{"formula": "Al₂O₂Se", "sg": "#139", "xc": "ML-HSE06", "static dielectric constant ε0": 18.1}
{"formula": "Nd₃AgSnS₇", "sg": "#173", "xc": "ML-r²SCAN", "static dielectric constant ε0": 16.0}
{"formula": "Mn₂TeO₄", "sg": "#62", "xc": "ML-r²SCAN+U, with HSE06's ε∞", "static dielectric constant ε0": 13.0}
{"formula": "ScAlTiO5", "sg": "C2/c", "xc": "ML-r²SCAN, with HSE06's ε∞", "static dielectric constant ε0": 48.4}
{"formula": "Ni3V2O7", "sg": "I4/mmm", "xc": "ML-PBEsol+U", "static dielectric constant ε0": 34.0}
{"formula": "AsZrNbO₆", "sg": "#10", "xc": "ML-PBE0", "static dielectric constant ε0": 25.8}
{"formula": "Ba₂Ti₂WO₉", "sg": "#5", "xc": "ML-r²SCAN", "static dielectric constant ε0": 41.8}
{"formula": "BaSrRhTaO₆", "sg": "#2", "xc": "ML-r²SCAN", "static dielectric constant ε0": 22.7}